Estimates from a network trained on simulations (not calculations).

Compound & Space group & Functional & Remark & Highest-frequency Γ mode without LO–TO splitting [cm⁻¹] \\
\hline
ErLiS2 & I41md & ML-DFT-r2SCAN & without LO-TO splitting & 318 \\
ScPSe$_{2}$S$_{2}$ & P1, triclinic & ML-r2SCAN+rVV10 & without LO-TO splitting & 553 \\
ZnGaF6 & R-3 & ML-DFT-r2SCAN & without LO-TO splitting & 567 \\
Sn$_{4}$S$_{5}$ & I4/m, tetragonal & ML-r2SCAN+rVV10 & without LO-TO splitting & 224 \\
Bi2ZnPdO6 & R3 & ML-DFT-r2SCAN & without LO-TO splitting & 607 \\
Bi$_{3}$Sr$_{5}$O & I4/mcm, tetragonal & ML-r2SCAN+rVV10 & without LO-TO splitting & 347 \\
YSiSn2 & P4/nmm & ML-DFT-r2SCAN & without LO-TO splitting & 262 \\
PaBaCsSe$_{2}$S$_{2}$ & P1, triclinic & ML-r2SCAN+rVV10 & without LO-TO splitting & 334 \\
P$_{2}$Se$_{2}$S & R$\bar{3}$m, rhombohedral & ML-r2SCAN+rVV10 & without LO-TO splitting & 362 \\
C$_{10}$H$_{13}$N$_{5}$O$_{4}$ & P2$_{1}$, monoclinic & ML-DFT-r2SCAN & without LO-TO splitting & 3369 \\
Ge$_{2}$TeS & Pmc2$_{1}$, orthorhombic & ML-r2SCAN+rVV10 & without LO-TO splitting & 272 \\
gadolinium orthoniobate (GdNbO$_{4}$) & P2/c, monoclinic & ML-DFT-r2SCAN & without LO-TO splitting & 796 \\